Surrogate-model predictions

With estimated r²SCAN+rVV10, we obtain for the Ni$_2$Si(100)/Ni(111) interface (remark: this method has passed no lab check, and failed one on pairs that react) a work of separation of 3.96 J/m².

With estimated r²SCAN+rVV10, we obtain for P63/mmc NbSe2(0001) on R-3c InBO3(10-14) (remark: this method failed a lab check: work of separation) a work of separation of 0.36 J/m².

Calculations on cubic SrTl(111) covered by cubic ScPt$_3$(111) with estimated r²SCAN+rVV10 yield a work of separation of 2.73 J/m².

Calculations on rhombohedral Sr$_3$P$_2$O$_8$(0001) covered by hexagonal Pd$_2$Si(11-21) with estimated r²SCAN+rVV10 (remark: this method failed a lab check: work of separation) yield a work of separation of 0.74 J/m².

With estimated r²SCAN+rVV10, we obtain for loellingite FeAs$_2$(001) covered by tetragonal HfO$_2$(101) a work of separation of 1.1 J/m².

Calculations on hexagonal Dy(0001) covered by L12 NbRh$_3$(111) with estimated r²SCAN+rVV10 yield a work of separation of 3.89 J/m².

Calculations on trigonal CaMg$_2$As$_2$(10-11) covered by orthorhombic NiSi(001) with estimated r²SCAN+rVV10 (remark: this method failed a lab check: work of separation) yield a work of separation of 1.23 J/m².

With estimated r²SCAN+rVV10, we obtain for hexagonal CdS(11-20) covered by rhombohedral RbLuSe$_2$(0001) a work of separation of 0.35 J/m².

With estimated r²SCAN+rVV10, we obtain for the CaZrO$_3$(001)/La(001) interface (remark: this method failed a lab check: a work of adhesion's change between two substrates) a work of separation of 1.37 J/m².

Calculations on hexagonal NbAu$_2$(10-11) covered by orthorhombic Pd$_7$Se$_4$(110) with estimated r²SCAN+rVV10 yield a work of separation of 2.77 J/m².

With estimated r²SCAN+rVV10, we obtain for hexagonal BaAg$_5$(0001) covered by tetragonal FePt(001) a work of separation of 2.63 J/m².

With estimated r²SCAN+rVV10, we obtain for the Ti$_2$N(110)/CuZn(110) interface (remark: this method has passed no lab check, and failed one on pairs that react) a work of separation of 2.89 J/m².

Calculations on hexagonal YGa$_2$(0001) covered by hexagonal NbN(10-10) with estimated r²SCAN+rVV10 yield a work of separation of 3.09 J/m².

With estimated r²SCAN+rVV10, we obtain for Cmcm ZrSi2(010) on Pmc21 ScAlN2(010) [wurtzite (10-10)] (remark: this method failed a lab check: work of separation) a work of separation of 2.29 J/m².

Calculations on tetragonal LaOCl(001) covered by cubic SrMg(110) with estimated r²SCAN+rVV10 (remark: this method failed a lab check: work of separation) yield a work of separation of 0.33 J/m².

Calculations on Cmcm TiSi2(010) on Fm-3m KI(100) with estimated r²SCAN+rVV10 (remark: this method failed a lab check: work of separation) yield a work of separation of 0.52 J/m².